Machine-learning estimates, not calculations

film of cubic Cr(110) on rhombohedral RbTbSe<sub>2</sub>(10-14)
functional: ML-r²SCAN+rVV10
remark: this method failed a lab check: work of separation
work of separation: 1.4 J m-2

Fd-3m ZrMo2(111) on P63/mmc Sc2O2S(0001)
functional: ML-r²SCAN+rVV10
remark: this method failed a lab check: work of separation
work of separation: 1.6 J m-2